# Surrogate-model predictions for possibly hypothetical materials

* rhombohedral Ti3O (space group R-3c, No. 167), migration of the O vacancy, path: the easiest: ML-r2SCAN on a learned potential's paths E_m 2.45 eV
* orthorhombic Ti4Pd3Cu4 (space group Immm, No. 71), single Ti ↔ Pd site swap, charge: 0: ML-r2SCAN close anti-site pair energy 0.67 eV
* Nb2Fe3Co (space group R-3m): ML-r2SCAN bulk modulus 180 GPa
* monoclinic CaHf4O9 (space group C2/m, No. 12), (101)-oriented surface: ML-r2SCAN ionisation energy 6.67 eV
* Na2Mg3Pb2 (space group Pmma): ML-r2SCAN bulk modulus 28.7 GPa
* amorphous arsenic-tellurium-selenium (20 at.% As, 61 at.% Te and 19 at.% Se): ML-r2SCAN+D3 (remark: a learned potential made the glass) E_form 0.09 eV/atom
* Y3In5Cu14S12O6 (space group P-1): ML-r2SCAN, without spin-orbit coupling, over all directions electron effective mass m* 0.32 m_0
* orthorhombic HoYO3 (space group Ibca, No. 73), for T = 300 K: ML-r2SCAN lattice thermal conductivity κ_l in the absence of isotopic disorder 10.4 W/mK